Values estimated by a neural network for known or invented materials (not simulated directly).

Ni4Rh5 (space group I4/mmm) was studied in ML-r²SCAN, where its states at Fermi level equals 1.09 per eV per atom. Within ML-r2SCAN+rVV10, BaCu₂BSe₄ (space group No. 136) is found to have an interband ε2 (0.5 eV) of 19.1. Within ML-r²SCAN, LiB₂C₅N (space group No. 44) is found to have a largest harvesting figure of 4.32 GPa. P2/c MgWO4(010) on P42/mnm TiO2(101) was studied in ML-r2SCAN+rVV10 with HSE06 band edges, where its conduction offset (film less substrate) equals 0.48 eV.